(10-1) CoSi3P3 surface in P2_1, from the bulk band edges / ML-r2SCAN+rVV10 / ionization potential 5.7 eV